Surrogate-model predictions

Within ML-estimated r²SCAN+rVV10, orthorhombic V3B4 (001) on a tetragonal Hf3Te2 (001) substrate is found to have a work of separation W_sep of 1.73 J/m^2. P63/mmc Dy(0001) on Pnma Cr3C(011) was studied in ML-estimated r²SCAN+rVV10, where its work of separation W_sep equals 3.74 J/m^2.